Surrogate-model predictions

Within estimated r2SCAN+rVV10, P-62m Pd2Ge(11-21) on Fddd Ag2SO4(001) (remark: this method failed a lab check: work of separation) is found to have a W_sep of 1.15 J/m^2.
Be(10-10)/AlGaAs₂(100) [zincblende (110)] was studied in estimated r2SCAN+rVV10 (remark: this method failed a lab check: work of separation), where its W_sep equals 1.49 J/m^2.
the interface between Sn(100) and Ni₂Si(100) was studied in estimated r2SCAN+rVV10 (remark: this method has passed no lab check, and failed one on pairs that react), where its W_sep equals 2.12 J/m^2.
Within estimated r2SCAN+rVV10, Mg(0001)/RbN₃(100) (remark: this method failed a lab check: work of separation) is found to have a W_sep of 0.44 J/m^2.
Mo₃Si(100)/HoTe(100) was studied in estimated r2SCAN+rVV10, where its W_sep equals 2.07 J/m^2.
Pd(110)/TiW(100) [bcc (100)] was studied in estimated r2SCAN+rVV10, where its W_sep equals 5.31 J/m^2.
Pm-3m FeRh(100) on Pm-3m ScPd3(100) was studied in estimated r2SCAN+rVV10, where its W_sep equals 3.93 J/m^2.
P213 CoSi(100) on P63/mmc Ru(0001) was studied in estimated r2SCAN+rVV10, where its W_sep equals 4.2 J/m^2.